Predictions of a model fitted to DFT for possibly hypothetical materials (not calculations):

an ML model of the study of adsorption in HSE06 (starting from r2SCAN's structures) predicts that a (10-2) slab of monoclinic RuOsP₈ (Pm) has an E_ads(O) from HSE06 of 0.0 eV.
ML-BEEF-vdW, on RPBE's structures gives the (111) surface of HfN (Fm-3m) an adsorption energy ΔE_H calculated with the BEEF-vdW functional of -1.1 eV.